According to ML-r2SCAN meta-GGA, Mg3Ge3BiOsO14 [Cmm2] (at 300 K) has a lattice contribution to thermal conductivity in the isotopically pure limit of 10.2 W m⁻¹ K⁻¹.
At the ML-r²SCAN+rVV10 level, Tl<sub>2</sub>Au<sub>2</sub>P<sub>2</sub>Se<sub>6</sub> [No. 12] (temperature: 300 K) shows a lattice contribution to thermal conductivity in the isotopically pure limit of 0.41 W m⁻¹ K⁻¹.
At the ML-r2SCAN meta-GGA level, C<sub>20</sub>H<sub>14</sub>BN [No. 4] (temperature: 300) shows an average lattice thermal conductivity κ<sub>L</sub> at 300 K without isotope scattering (Boltzmann transport equation, r2SCAN) of 1.67 W m⁻¹ K⁻¹.
According to ML-r2SCAN meta-GGA, ordered AgInTe<sub>1.5</sub>S<sub>0.5</sub> [No. 5] has an average lattice thermal conductivity κ<sub>L</sub> at 300 K without isotope scattering (Boltzmann transport equation, r2SCAN) of 0.96 W m⁻¹ K⁻¹.
At the ML-r²SCAN+rVV10 level, Ag2MgSiTe4 [I-42m] (temperature: 300) shows an average lattice thermal conductivity κ<sub>L</sub> at 300 K without isotope scattering (Boltzmann transport equation, r2SCAN) of 1.01 W m⁻¹ K⁻¹.
At the ML-r²SCAN+rVV10 level, Rb4Y6CoTc2Br22 [P-42m] (at 300 K) shows a lattice contribution to thermal conductivity in the isotopically pure limit of 0.38 W m⁻¹ K⁻¹.
According to ML-r2SCAN meta-GGA, HgBe2Se3 [P2/m] has an average lattice thermal conductivity κ<sub>L</sub> at 300 K without isotope scattering (Boltzmann transport equation, r2SCAN) of 2.39 W m⁻¹ K⁻¹.
According to ML-r2SCAN meta-GGA, ZnTeO4 [P21/c] has an average lattice thermal conductivity κ<sub>L</sub> at 300 K without isotope scattering (Boltzmann transport equation, r2SCAN) of 10.3 W m⁻¹ K⁻¹.
At the ML-r²SCAN+U level, Sr3NiNb2O9 [P-3m1] (at 300 K) shows a lattice contribution to thermal conductivity in the isotopically pure limit of 3.4 W m⁻¹ K⁻¹.
At the ML-r²SCAN+rVV10 level, SnP<sub>2</sub>O<sub>6</sub>F<sub>2</sub> [No. 147] (temperature: 300 K) shows a lattice contribution to thermal conductivity in the isotopically pure limit of 4.5 W m⁻¹ K⁻¹.
At the ML-r²SCAN+U level, SbMnVO<sub>5</sub> [No. 2] (temperature: 300 K) shows a lattice contribution to thermal conductivity in the isotopically pure limit of 2.99 W m⁻¹ K⁻¹.
According to ML-r²SCAN+rVV10, La<sub>4</sub>Bi<sub>2</sub>Te<sub>3</sub> [No. 216] has an average lattice thermal conductivity κ<sub>L</sub> at 300 K without isotope scattering (Boltzmann transport equation, r2SCAN) of 3.12 W m⁻¹ K⁻¹.
According to ML-r²SCAN+rVV10, CsMnIrH6 [P212121] (at 300 K) has a lattice contribution to thermal conductivity in the isotopically pure limit of 1.49 W m⁻¹ K⁻¹.
According to ML-r2SCAN meta-GGA, KNaScInO<sub>4</sub> [No. 160] (temperature: 300) has an average lattice thermal conductivity κ<sub>L</sub> at 300 K without isotope scattering (Boltzmann transport equation, r2SCAN) of 8.0 W m⁻¹ K⁻¹.
According to ML-r²SCAN+rVV10, MgCo<sub>2</sub>Te<sub>4</sub> [No. 82] has an average lattice thermal conductivity κ<sub>L</sub> at 300 K without isotope scattering (Boltzmann transport equation, r2SCAN) of 4.4 W m⁻¹ K⁻¹.
At the ML-r2SCAN meta-GGA level, KNa<sub>3</sub>Ta<sub>3</sub>SbO<sub>12</sub> [No. 1] (temperature: 300 K) shows a lattice contribution to thermal conductivity in the isotopically pure limit of 2.60 W m⁻¹ K⁻¹.
At the ML-r2SCAN meta-GGA level, NaSrVO<sub>4</sub> [No. 62] (temperature: 300 K) shows a lattice contribution to thermal conductivity in the isotopically pure limit of 1.93 W m⁻¹ K⁻¹.
According to ML-r2SCAN meta-GGA, NaGaOS [No. 26] has an average lattice thermal conductivity κ<sub>L</sub> at 300 K without isotope scattering (Boltzmann transport equation, r2SCAN) of 5.4 W m⁻¹ K⁻¹.
According to ML-r2SCAN meta-GGA, Ca<sub>18</sub>O<sub>17</sub>(O<sub>2</sub>) [No. 164] (temperature: 300) has an average lattice thermal conductivity κ<sub>L</sub> at 300 K without isotope scattering (Boltzmann transport equation, r2SCAN) of 9.0 W m⁻¹ K⁻¹.
At the ML-r2SCAN meta-GGA level, AgGeO(VO<sub>4</sub>) [No. 15] (temperature: 300 K) shows a lattice contribution to thermal conductivity in the isotopically pure limit of 2.21 W m⁻¹ K⁻¹.
According to ML-r2SCAN meta-GGA, Fe<sub>6</sub>Bi<sub>4</sub>S<sub>10</sub>O<sub>5</sub> [No. 2] (temperature: 300 K) has a lattice contribution to thermal conductivity in the isotopically pure limit of 1.18 W m⁻¹ K⁻¹.
According to ML-r²SCAN+rVV10, SrZn<sub>3</sub>S<sub>4</sub> [No. 121] (temperature: 300 K) has a lattice contribution to thermal conductivity in the isotopically pure limit of 2.67 W m⁻¹ K⁻¹.
At the ML-r2SCAN meta-GGA level, SrCdCl<sub>4</sub> [No. 5] shows an average lattice thermal conductivity κ<sub>L</sub> at 300 K without isotope scattering (Boltzmann transport equation, r2SCAN) of 0.75 W m⁻¹ K⁻¹.
According to ML-r²SCAN+U, NiZr<sub>2</sub>O<sub>2</sub>(PO<sub>4</sub>)<sub>2</sub> [No. 14] (temperature: 300 K) has a lattice contribution to thermal conductivity in the isotopically pure limit of 4.0 W m⁻¹ K⁻¹.
At the ML-r2SCAN meta-GGA level, Cs<sub>2</sub>LiAl<sub>3</sub>F<sub>12</sub> [No. 166] shows an average lattice thermal conductivity κ<sub>L</sub> at 300 K without isotope scattering (Boltzmann transport equation, r2SCAN) of 1.79 W m⁻¹ K⁻¹.
At the ML-r2SCAN meta-GGA level, Cu<sub>2</sub>HgMg<sub>2</sub>Si<sub>2</sub>Te<sub>8</sub> [No. 81] (temperature: 300) shows an average lattice thermal conductivity κ<sub>L</sub> at 300 K without isotope scattering (Boltzmann transport equation, r2SCAN) of 1.68 W m⁻¹ K⁻¹.
At the ML-r2SCAN meta-GGA level, Rb2CrSe3 [C2/c] (at 300 K) shows a lattice contribution to thermal conductivity in the isotopically pure limit of 0.55 W m⁻¹ K⁻¹.
According to ML-r2SCAN meta-GGA, SrCdSeS [No. 156] has an average lattice thermal conductivity κ<sub>L</sub> at 300 K without isotope scattering (Boltzmann transport equation, r2SCAN) of 2.66 W m⁻¹ K⁻¹.
According to ML-r2SCAN meta-GGA, TaMnRhGa [No. 216] has an average lattice thermal conductivity κ<sub>L</sub> at 300 K without isotope scattering (Boltzmann transport equation, r2SCAN) of 18.5 W m⁻¹ K⁻¹.
According to ML-r2SCAN meta-GGA, Sr<sub>3</sub>PbO<sub>4</sub> [No. 217] has an average lattice thermal conductivity κ<sub>L</sub> at 300 K without isotope scattering (Boltzmann transport equation, r2SCAN) of 2.81 W m⁻¹ K⁻¹.
According to ML-r²SCAN+rVV10, Mg<sub>2</sub>GeTe<sub>3</sub> [No. 44] (temperature: 300 K) has a lattice contribution to thermal conductivity in the isotopically pure limit of 3.5 W m⁻¹ K⁻¹.
At the ML-r2SCAN meta-GGA level, Pb2SO5 [C2/c] (at 300 K) shows a lattice contribution to thermal conductivity in the isotopically pure limit of 0.73 W m⁻¹ K⁻¹.